Approximate values from a learned model for possibly hypothetical materials

orthorhombic WCaO3 (space group Pnma, No. 62)
functional: ML-r2SCAN+U
isochoric specific heat at 298 K: 0.363 J/(g K)

trigonal VRaTeO6 (space group P312, No. 149)
functional: ML-r²SCAN
isochoric specific heat at 298 K: 0.343 J/(g K)

monoclinic SnAgY (space group C2, No. 5)
functional: ML-r²SCAN
isochoric specific heat at 298 K: 0.230 J/(g K)

monoclinic AlLiP2S6 (space group C2, No. 5)
functional: ML-r2SCAN+rVV10
isochoric specific heat at 298 K: 0.728 J/(g K)

monoclinic Ga2MgO2 (space group Cm, No. 8)
functional: ML-r²SCAN
isochoric specific heat at 298 K: 0.527 J/(g K)

monoclinic MoLi5O5 (space group C2/m, No. 12)
functional: ML-r2SCAN+U
isochoric specific heat at 298 K: 0.944 J/(g K)

WCuO2 (space group C2/m)
functional: ML-r²SCAN
isochoric specific heat at 298 K: 0.283 J/(g K)

monoclinic TiRb2As9Se4F27 (space group C2/c, No. 15)
functional: ML-r²SCAN
isochoric specific heat at 298 K: 0.534 J/(g K)

rhombohedral RhRuY3Se6O3 (space group R-3, No. 148)
functional: ML-r²SCAN
isochoric specific heat at 298 K: 0.320 J/(g K)

Rh2CuPb (space group Fm-3m)
functional: ML-r²SCAN
isochoric specific heat at 298 K: 0.203 J/(g K)

orthorhombic NiTi4N2 (space group Cmcm, No. 63)
functional: ML-r²SCAN
isochoric specific heat at 298 K: 0.503 J/(g K)

monoclinic BiBS3 (space group Cc, No. 9)
functional: ML-r2SCAN+rVV10
isochoric specific heat at 298 K: 0.326 J/(g K)